Cu₂PbSnS₄ [Cm, monoclinic], (311̄) face / ML-r2SCAN+rVV10 / ionization energy 4.94 eV